CuGaSe₂(101) covered by AlInAs₂(100) [zincblende (110)], lattice match 2 | ML-r2SCAN+rVV10 with HSE06 band edges | valence offset (film less substrate) 0.09 eV